Machine-learning estimates, not calculations

Task: estimate the estimated r2SCAN+rVV10 result for P63/mmc Re(0001) on Cmcm MgTi2O5(001) (remark: this method failed a lab check: work of separation).
Answer: work of separation 1.86 J/m²

Task: estimate the estimated r2SCAN+rVV10 result for I4/mcm TiSb2(110) on Pm-3m LaPb3(110).
Answer: work of separation 1.58 J/m²

Q: What does estimated r2SCAN+rVV10 give for the tetragonal WSi2 (110)/Heusler Co2FeSi (111) interface?
A: The work of separation is 4.61 J/m².

Q: What does estimated r2SCAN+rVV10 give for the orthorhombic Fe3C (010)/hexagonal Nb5N6 (0001) interface?
A: The work of separation is 2.81 J/m².

Task: estimate the estimated r2SCAN+rVV10 result for the tetragonal MoSi2 (101)/hexagonal MgB2 (10-10) interface.
Answer: work of separation 3.4 J/m²

Q: What does estimated r2SCAN+rVV10 give for the bcc Nb (110)/cubic V3Si (110) interface?
A: The work of separation is 4.77 J/m².

Q: What does estimated r2SCAN+rVV10 give for the rhombohedral BaSnF6 (11-20)/trigonal SnS2 (0001) interface?
A: The work of separation is 0.2 J/m².

Task: estimate the estimated r2SCAN+rVV10 result for the cubic BaSnO3 (110)/monoclinic ScTaO4 (110) interface.
Answer: work of separation 1.94 J/m²

Task: estimate the estimated r2SCAN+rVV10 result for the hexagonal TaB2 (10-11)/cubic BeS (110) interface (remark: this method failed a lab check: work of separation).
Answer: work of separation 0.71 J/m²

Q: What does estimated r2SCAN+rVV10 give for the tetragonal Zr2Ni (110)/α-V3S (101) interface?
A: The work of separation is 3.66 J/m².

Task: estimate the estimated r2SCAN+rVV10 result for the cubic GaSb (110)/cubic Mg3NF3 (100) interface.
Answer: work of separation 0.39 J/m²

Q: What does estimated r2SCAN+rVV10 give for the cubic Dy2O3 (110)/cubic Cu3TaS4 (110) interface?
A: The work of separation is 1.02 J/m².